Surrogate-model predictions

Compound	Symmetry	Case	Theory	Result
monoclinic ZrO2	-	Ca on Zr's site next to Si on O's site	ML-estimated HSE06	binding energy at E_F = the host's own trapped hole's level 0.97 eV
β-Ga2O3	-	Ca occupying one Ga site paired with Ba substituting for Ga at nearest-neighbour distance	ML-estimated HSE06	energy gain upon Ba_Ga(-1) + Ca_Ga(-1) → Ba_Ga–Ca_Ga(-2) -0.17 eV
monoclinic HfO2	P21/c	nearest-neighbour pair of an extra Cu atom between lattice sites and Be at a site normally held by Hf	ML-estimated HSE06	pair binding energy for a Fermi level at the conduction band's bottom 0.76 eV
BN	F-43m	Fe on the B sublattice adjacent to substitutional Se on the N site	ML-estimated HSE06	binding energy (positive if they attract) (Fermi level at mid-gap) 0.35 eV
diamond cubic Si	Fd-3m	Ag on Si's site next to interstitial Fe	ML-predicted HSE06	binding energy (positive if they attract) (Fermi level at the conduction band's bottom) 1.12 eV
α-quartz SiO2	P3221	1NN complex of one S atom in place of a host O atom with substitutional As on the O site	ML-HSE06	energy lowering upon pairing, As_O(+2) + S_O(+1) → As_O–S_O(+3) 1.11 eV
HfSiO4	I41/amd	Re_Hf substitution beside niobium substituting for silicon	surrogate HSE06	defect-pair binding energy for Nb_Si(-1) + Re_Hf(-2) → Nb_Si–Re_Hf(-3) 0.95 eV
quartz-type GeO2	-	S on the O site beside a La_Ge substitution	estimated HSE06	complex binding energy for total charge +1 2.52 eV
4H-SiC	P63mc	complex of a Br_C substitution and an extra, interstitial N atom	ML-estimated HSE06	pair binding energy for a Fermi level at mid-gap 1.43 eV
bixbyite Y2O3	-	C_Y-La_Y pair	ML-estimated HSE06	binding energy in the neutral charge state 0.54 eV
alpha-Al2O3	R-3c	C on Al's site next to Li on Al's site	ML-estimated HSE06	energy released by the reaction C_Al(0) + Li_Al(-2) → C_Al–Li_Al(-2) 0.59 eV
cubic BAs	F-43m	nearest-neighbor pair of Nb substituting for B and N substituting for As	ML-estimated HSE06	binding energy when E_F lies at the valence band's top 0.85 eV
bromellite (BeO)	-	I on O's site next to In on Be's site	ML-HSE06	binding energy (positive if they attract) (I_O(0) + In_Be(-1) → I_O–In_Be(-1)) 2.16 eV
wurtzite GaN	-	Hf_Ga-W_Ga complex	surrogate HSE06	pair binding energy for a Fermi level at mid-gap -0.51 eV
wurtzite AlN	-	1NN complex of the N monovacancy with a single La atom replacing Al	ML-predicted HSE06	binding energy with the Fermi level at the valence band's top 1.7 eV
diamond	-	complex of an extra, interstitial chlorine atom and a sodium atom at an interstitial site	estimated HSE06	Fermi-level-dependent binding energy at the conduction band's bottom 2.26 eV
cubic InP	F-43m	nearest-neighbour pair of Mo substituting for In and the Hf_In substitutional defect	ML-predicted HSE06	complex binding energy, Hf_In(+1) + Mo_In(+2) → Hf_In–Mo_In(+3) -0.53 eV
beta-Si3N4	P63/m	complex of a Fe_Si substitution and Zr substituting for Si	ML-estimated HSE06	neutral complex dissociation energy 0.33 eV
rutile SnO2	-	1NN complex of a single Mo atom replacing Sn with Mg substituting for Sn	ML-estimated HSE06	binding energy (positive if they attract) (between neutral defects) 4.75 eV
SiGe, ordered as zinc blende (the real alloy is random)	-	Al_Si substitutional defect as a nearest neighbour of the B-on-Si substitution	ML-estimated HSE06	neutral complex dissociation energy -0.28 eV
wurtzite ZnO	-	V_O-Fe_i complex	ML-predicted HSE06	binding energy (positive if they attract) (v_O(+2) + Fe_i(+2) → v_O–Fe_i(+4)) -1.48 eV
HfZrO4	Pc	Ca on Hf's site next to Ta on Hf's site, an ordered alloy	surrogate HSE06	binding energy associated with Ca_Hf(-2) + Ta_Hf(0) → Ca_Hf–Ta_Hf(-2) 0.09 eV
diamond-cubic germanium	-	complex of a substitutional P dopant and vanadium at an interstitial site	ML-estimated HSE06	binding energy (positive if they attract) (P_Ge(+1) + vanadium_i(0) → P_Ge–vanadium_i(+1)) 0.25 eV
periclase (MgO)	-	C replacing a Mg atom next to Te in place of one O atom	ML-estimated HSE06	binding energy of the complex formed via C_Mg(-1) + Te_O(0) → C_Mg–Te_O(-1) 2.31 eV